Surrogate-model predictions

α-Pt2Si(112) grown on trigonal CaMg2Sb2(0001) / estimated r2SCAN+rVV10 (remark: this method failed a lab check: work of separation) / work of separation 1.7 J m-2
P42/mnm TaO2(100) on R3m MoS2(0001) / estimated r2SCAN+rVV10 (remark: this method failed a lab check: work of separation) / work of separation 0.3 J m-2
kesterite Cu2ZnGeTe4(100) grown on loellingite FeAs2(101) / estimated r2SCAN+rVV10 / work of separation 1 J m-2
L12 NbRh3(110) grown on fcc Pt(111) / estimated r2SCAN+rVV10 / work of separation 4.6 J m-2
bcc Na(110) grown on orthorhombic PdGe(111) / estimated r2SCAN+rVV10 / work of separation 1.6 J m-2
cubic LaSb(100) grown on orthorhombic RuSb2(101) / estimated r2SCAN+rVV10 (remark: this method failed a lab check: work of separation) / work of separation 1.6 J m-2
perovskite Ti3AlC(100) grown on body-centered tetragonal In(110) / estimated r2SCAN+rVV10 / work of separation 2.1 J m-2
AlB2-type YSi2(11-20) grown on bcc Ta(110) / estimated r2SCAN+rVV10 / work of separation 3.4 J m-2
cubic YH2(111) grown on cubic InAs(100) / estimated r2SCAN+rVV10 (remark: this method failed a lab check: work of separation) / work of separation 1.4 J m-2
Cmcm Pd3S(110) on Fm-3m Cu(111) / estimated r2SCAN+rVV10 / work of separation 2.5 J m-2
β-W(100) grown on tetragonal TiAl(110) / estimated r2SCAN+rVV10 / work of separation 4.5 J m-2
I-42d ZnSnP2(100) on P42/mbc PdSe(001) / estimated r2SCAN+rVV10 / work of separation 1.1 J m-2